# ML estimates for known or invented materials

| Crystal | Symmetry | System | Theory | Remark | Result |
|---|---|---|---|---|---|
| LiAgPa2S6 | R3 | interstitial H | an ML model of the study of a defect (r²SCAN+rVV10, against HSE06's band edges) | further charges may be stable | defect's formation energy in mid-gap, under the growth that favours it 0.9 eV |
| Al5C3N | P63mc | O on N's site, in the growth that favours it most | ML-r²SCAN with HSE06 band edges | further charges may be stable | formation energy with Fermi level in mid gap 0.3 eV |
| anti-Ruddlesden–Popper Ca4Bi2O | - | silver interstitial defect (Ag_i) | an ML model of the study of a defect (r²SCAN+rVV10, against HSE06's band edges) | further charges may be stable | defect's formation energy in mid-gap, under the growth that favours it 1.2 eV |
| BiSbO4 | C2/c | V on Sb's site, in the growth that favours it most | ML-r²SCAN with HSE06 band edges | further charges may be stable | formation energy with Fermi level in mid gap 1.3 eV |
| ZnGeAsP | #9 | substitutional silicon impurity at the phosphorus site (Si_P), growth conditions giving the lowest defect formation energy | ML-r²SCAN with HSE06 band edges | further charges may be stable | formation energy with Fermi level in mid gap 0.9 eV |
| SnC2O4 | #9 | hydrogen interstitial defect (H_i) | an ML model of the study of a defect (r²SCAN+rVV10, against HSE06's band edges) | further charges may be stable | defect's formation energy in mid-gap, under the growth that favours it 1.3 eV |
| AuCl·H2O | Cmcm | F on O's site, in the growth that favours it most | ML-r²SCAN with HSE06 band edges | further charges may be stable | formation energy with Fermi level in mid gap 2.0 eV |
| GaP | P63mc | Ti on Ga's site | an ML model of the study of a defect (r²SCAN, against HSE06's band edges) | further charges may be stable | defect's formation energy in mid-gap, under the growth that favours it 2.1 eV |
| ordered Hg0.5Cd0.5Se0.5S0.5 | #160 | mercury-on-cadmium antisite (Hg_Cd), growth conditions giving the lowest defect formation energy | ML-r²SCAN+rVV10 with HSE06 band edges | further charges may be stable | formation energy with Fermi level in mid gap 0.0 eV |
| Rb2S2 | #189 | substitutional fluorine impurity at the sulfur site (F_S), growth conditions giving the lowest defect formation energy | ML-r²SCAN+rVV10 with HSE06 band edges | further charges may be stable | formation energy with Fermi level in mid gap 0.9 eV |
| MgSiTeO6 | #76 | oxygen self-interstitial (O_i), growth conditions giving the lowest defect formation energy | ML-r²SCAN+rVV10 with HSE06 band edges | further charges may be stable | formation energy with Fermi level in mid gap 3.9 eV |
| ordered GaAs0.5P0.5 | #115 | arsenic-on-gallium antisite (As_Ga), growth conditions giving the lowest defect formation energy | ML-r²SCAN with HSE06 band edges | further charges may be stable | formation energy with Fermi level in mid gap 1.7 eV |
| Li3Ba2AgTe4 | #1 | substitutional lanthanum impurity at the barium site (La_Ba) | an ML model of the study of a defect (r²SCAN+rVV10, against HSE06's band edges) | further charges may be stable | defect's formation energy in mid-gap, under the growth that favours it 0.5 eV |
| Ag2SnTeS2 | #44 | substitutional antimony impurity at the tin site (Sb_Sn), growth conditions giving the lowest defect formation energy | ML-r²SCAN+rVV10 with HSE06 band edges | further charges may be stable | formation energy with Fermi level in mid gap 0.6 eV |
| La2Pd2O5 | P42/m, no. 84 | Er replacing Pd, in the growth that favours it most | ML-r²SCAN with HSE06 band edges | further charges may be stable | formation energy with Fermi level in mid gap 1.7 eV |
| ordered AgInSe1.5S0.5 | #5 | substitutional tin impurity at the indium site (Sn_In), growth conditions giving the lowest defect formation energy | ML-r²SCAN+rVV10 with HSE06 band edges | further charges may be stable | formation energy with Fermi level in mid gap 0.3 eV |